Estimates for ideal, clean interfaces

With ML-predicted r2SCAN+rVV10, we obtain for hexagonal Er (10-10) deposited on orthorhombic BaAg2 (011) an ideal work of separation of 1.52 J/m2. With ML-predicted r2SCAN+rVV10, we obtain for trigonal Sb2Te (0001) deposited on hexagonal ScB2 (0001) an ideal work of separation of 1.87 J/m2. With ML-predicted r2SCAN+rVV10, we obtain for cubic MgCu2 (100) deposited on cubic TiW (110) [bcc (110)] an ideal work of separation of 3.26 J/m2. Calculations on cubic ZrN (100) deposited on hexagonal Zr3Al3C5 (0001) with ML-predicted r2SCAN+rVV10 yield an ideal work of separation of 1.92 J/m2. Calculations on P6/mmm LaCu2(10-10) on Fd-3m LaRh2(110) with ML-predicted r2SCAN+rVV10 yield an ideal work of separation of 3.17 J/m2. Calculations on Pm-3m BaSnO3(110) on Fd-3m Gd2Ti2O7(110) with ML-predicted r2SCAN+rVV10 yield an ideal work of separation of 1.64 J/m2. Calculations on Fm-3m PtIn2(111) on Pm-3m ZrRh3(100) with ML-predicted r2SCAN+rVV10 yield an ideal work of separation of 2.83 J/m2. Calculations on cubic ScRh3 (111) deposited on tetragonal MgF2 (101) with ML-predicted r2SCAN+rVV10 (remark: this method failed a lab check: work of separation) yield an ideal work of separation of 0.98 J/m2. Calculations on an Al3Sc (111)/Si-ended CoSi (111) stack with ML-predicted r2SCAN+rVV10 (remark: this method has passed no lab check, and failed one on pairs that react) yield an ideal work of separation of 3.27 J/m2. With ML-predicted r2SCAN+rVV10, we obtain for trigonal Ta2C (01-11) deposited on monoclinic LaTaO4 (100) (remark: this method failed a lab check: work of separation) an ideal work of separation of 1.47 J/m2. With ML-predicted r2SCAN+rVV10, we obtain for P63/mmc V2GaC(0001) on Im-3m Mo(110) an ideal work of separation of 5.83 J/m2. Calculations on tetragonal FePt (101) deposited on cubic GaP (110) with ML-predicted r2SCAN+rVV10 (remark: this method failed a lab check: work of separation) yield an ideal work of separation of 2.24 J/m2. With ML-predicted r2SCAN+rVV10, we obtain for a Pb (111)/Mo2C (111) stack (remark: this method has passed no lab check, and failed one on pairs that react) an ideal work of separation of 2.1 J/m2. With ML-predicted r2SCAN+rVV10, we obtain for cubic CdSe (100) deposited on cubic TiPtSn (100) an ideal work of separation of 1.76 J/m2. With ML-predicted r2SCAN+rVV10, we obtain for orthorhombic BaPd (010) deposited on cubic YPt2 (110) an ideal work of separation of 1.94 J/m2. Calculations on cubic NdCd (110) deposited on orthorhombic BaB2Se6 (001) with ML-predicted r2SCAN+rVV10 (remark: this method failed a lab check: work of separation) yield an ideal work of separation of 1.9 J/m2. Calculations on cubic Pt (110) deposited on cubic ZrN (100) with ML-predicted r2SCAN+rVV10 yield an ideal work of separation of 3.72 J/m2. Calculations on orthorhombic Ru5Si3 (100) deposited on cubic CuAu3 (100) with ML-predicted r2SCAN+rVV10 yield an ideal work of separation of 3.46 J/m2. Calculations on a Sb (0001)/Ti-ended Ti2GaC (0001) stack with ML-predicted r2SCAN+rVV10 (remark: this method has passed no lab check, and failed one on pairs that react) yield an ideal work of separation of 2.24 J/m2. Calculations on cubic Mo3Ga (100) deposited on orthorhombic Ag2BaSnS4 (001) with ML-predicted r2SCAN+rVV10 (remark: this method failed a lab check: work of separation) yield an ideal work of separation of 2.49 J/m2. With ML-predicted r2SCAN+rVV10, we obtain for cubic HfRu (100) deposited on orthorhombic SrHfO3 (101) (remark: this method failed a lab check: work of separation) an ideal work of separation of 1.97 J/m2. With ML-predicted r2SCAN+rVV10, we obtain for hexagonal AlB2 (0001) deposited on cubic NdCd (110) an ideal work of separation of 2.84 J/m2. Calculations on tetragonal Sr4As2O (001) deposited on cubic Ca3BiN (100) with ML-predicted r2SCAN+rVV10 yield an ideal work of separation of 0.96 J/m2. With ML-predicted r2SCAN+rVV10, we obtain for Pnma Pt2Ge3(201) on Cmcm Hf3AlN(021) an ideal work of separation of 3.67 J/m2.